Estimates from a network trained on simulations for known or invented materials:

Task: estimate the ML-HSE06 with spin–orbit coupling result for AlAs0.5P0.5/In0.5Al0.375Ga0.125As on GaAs(001) (remark: this method failed a lab check).
Answer: conduction band offset (second layer relative to the first layer) 0.1 eV

Task: estimate the ML-r²SCAN result for LuHf2N3(101) surface in No. 71.
Answer: work function φ 2.7 eV